Surrogate-model predictions

{"formula": "rhombohedral RbTbSe2(10-11)/cubic Li2Te(111) stack", "xc": "ML-estimated r²SCAN+rVV10", "work of interfacial separation [J/m²]": 0.4}
{"formula": "orthorhombic Cu3Sn(001)/orthorhombic BaZnOS(010) stack", "xc": "ML-estimated r²SCAN+rVV10", "remark": "this method failed a lab check: work of separation", "work of interfacial separation [J/m²]": 0.56}